Values estimated by a neural network for materials that may not exist (not first-principles results):

Within ML-r²SCAN, Ca₁₆Zn₉In₄Pd₃ (P3̄1m) is found to have a sunlight absorbed by an opaque piece of 33.4 %. Within ML-r2SCAN+rVV10, Ba₈Ga₃Bi₁₆Ru₉Rh₄ (C2/m) is found to have a sunlight absorbed by an opaque piece of 49.9 %. Ca₆MoPd₅ (Cmcm) was studied in ML-r²SCAN, where its sunlight absorbed by an opaque piece equals 35.9 %. YPtZnGe₂ (I4̄m2) was studied in ML-r²SCAN, where its sunlight absorbed by an opaque piece equals 45.4 %. MoRhPt₆ (P4/mmm) was studied in ML-r²SCAN, where its sunlight absorbed by an opaque piece equals 25.1 %. Within ML-r²SCAN, Sc₂Ni₃Si (P6₃/mmc) is found to have a sunlight absorbed by an opaque piece of 41.2 %. SrFeCoSb₃Au (I4̄m2) was studied in ML-r2SCAN+rVV10, where its sunlight absorbed by an opaque piece equals 46.2 %. Within ML-r²SCAN, SrZrRh₂Ga₄ (R3̄m) is found to have a sunlight absorbed by an opaque piece of 44.3 %. Within ML-r²SCAN, Y₂InAg₇SnHg₂ (P3̄m1) is found to have a sunlight absorbed by an opaque piece of 32.5 %. Within ML-r2SCAN+rVV10, BaFeBi₂ (Cmcm) is found to have a sunlight absorbed by an opaque piece of 52.5 %. Y12Al24In2Cu9Pt4 (Cm) was studied in ML-r²SCAN, where its sunlight absorbed by an opaque piece equals 41.0 %. Within ML-r²SCAN, Ga₂Zn₂Cd (I4/mmm) is found to have a sunlight absorbed by an opaque piece of 19.5 %. Within ML-r²SCAN, Hf₂MgMn₃Si₃IrPt₂ (F4̄3m) is found to have a sunlight absorbed by an opaque piece of 52.9 %. Within ML-r²SCAN, La₅Ga₁₀Fe₂Ni₃Pd₅ (P4̄m2) is found to have a sunlight absorbed by an opaque piece of 38.8 %. Within ML-r²SCAN, PdMoPtIr (Pmmm) is found to have a sunlight absorbed by an opaque piece of 28.4 %. Within ML-r²SCAN, Sr₃Mn₃Fe₆Si₄Sn₂ (P6₃/mmc) is found to have a sunlight absorbed by an opaque piece of 48.8 %.